These calculated values have been blurred a little, so none is exact

[approximate HSE] 4H-SiC, defect pair of Si-site P and Si-site vanadium: Eb ((P_Si-vanadium_Si)•• from P_Si• + vanadium_Si•, > 0 is attractive) = -0.49 eV